Estimated by a model fitted to DFT

marcasite-type CuSe2(010)/cubic CuI(110); ML-estimated r2SCAN+rVV10 (remark: this method failed a lab check: work of separation); interfacial work of separation: 0.37 J/m2
trigonal Ti3O(0001)/hexagonal Be(0001); ML-estimated r2SCAN+rVV10; interfacial work of separation: 4.14 J/m2
tetragonal NbPd3(112)/cubic InAs(110); ML-estimated r2SCAN+rVV10 (remark: this method failed a lab check: work of separation); interfacial work of separation: 1.98 J/m2
orthorhombic Ir2Si(001)/orthorhombic YFeO3(100); ML-estimated r2SCAN+rVV10 (remark: this method failed a lab check: work of separation); interfacial work of separation: 2.63 J/m2
rhombohedral TlErS2(0001)/orthorhombic Ba2ZnAs2(010); ML-estimated r2SCAN+rVV10; interfacial work of separation: 0.37 J/m2
hexagonal Tc(10-11)/tetragonal Ga2AsP(100) [zincblende (110)]; ML-estimated r2SCAN+rVV10 (remark: this method failed a lab check: work of separation); interfacial work of separation: 3.01 J/m2
hexagonal Hf5Si3(10-10)/cubic KNiF3(100); ML-estimated r2SCAN+rVV10 (remark: this method failed a lab check: work of separation); interfacial work of separation: 1.49 J/m2
hexagonal Nb4AlC3(0001)/orthorhombic LaFeO3(110); ML-estimated r2SCAN+rVV10 (remark: this method failed a lab check: work of separation); interfacial work of separation: 2.21 J/m2
hexagonal Tb(0001)/cubic ZrIr3(111); ML-estimated r2SCAN+rVV10; interfacial work of separation: 4.14 J/m2
tetragonal TiAlN2(001) [rock salt (100)]/rhombohedral Ba3As2O8(0001); ML-estimated r2SCAN+rVV10 (remark: this method failed a lab check: work of separation); interfacial work of separation: 0.75 J/m2
cubic Cu3Au(111)/antifluorite Mg2Si(111); ML-estimated r2SCAN+rVV10 (remark: this method failed a lab check: work of separation); interfacial work of separation: 1.55 J/m2
hexagonal Nb3Se4(10-10)/rhombohedral GaF3(10-14); ML-estimated r2SCAN+rVV10 (remark: this method failed a lab check: work of separation); interfacial work of separation: 1.21 J/m2
P21/c Ca3WO6(10-1) on R3c BiFeO3(11-20); ML-estimated r2SCAN+rVV10; interfacial work of separation: 2.53 J/m2
Fm-3m DyH2(110) on P-31c Ti6O(0001); ML-estimated r2SCAN+rVV10; interfacial work of separation: 2.2 J/m2
I-4 Zr3Te(101) on Cmmm BiTi8O7(010); ML-estimated r2SCAN+rVV10; interfacial work of separation: 1.8 J/m2
tetragonal ZrSiSe(001)/cubic Ta3Al2C(100); ML-estimated r2SCAN+rVV10; interfacial work of separation: 1.56 J/m2
hexagonal Be(0001)/TaN(11-20) [P-62m]; ML-estimated r2SCAN+rVV10; interfacial work of separation: 2.47 J/m2
tetragonal Sn(110)/trigonal MgAl2C2(0001); ML-estimated r2SCAN+rVV10 (remark: this method failed a lab check: work of separation); interfacial work of separation: 0.89 J/m2
monoclinic Pt5Se4(001)/antifluorite Rh2P(110); ML-estimated r2SCAN+rVV10; interfacial work of separation: 1.8 J/m2
Pm-3m ScPt3(111) on I4/mmm ZrAl3(001); ML-estimated r2SCAN+rVV10; interfacial work of separation: 4.1 J/m2
Rh(001) on YB6(111) (calcium hexaboride structure); ML-estimated r2SCAN+rVV10 (remark: this method has passed no lab check, and failed one on pairs that react); interfacial work of separation: 3.8 J/m2
C40 TaGe2(0001)/hexagonal AuSn(10-10); ML-estimated r2SCAN+rVV10; interfacial work of separation: 1.71 J/m2
tetragonal TiH2(101)/tetragonal AcOCl(001); ML-estimated r2SCAN+rVV10 (remark: this method failed a lab check: work of separation); interfacial work of separation: 0.26 J/m2
bcc Mo(110)/tetragonal CoGa3(100); ML-estimated r2SCAN+rVV10; interfacial work of separation: 3.68 J/m2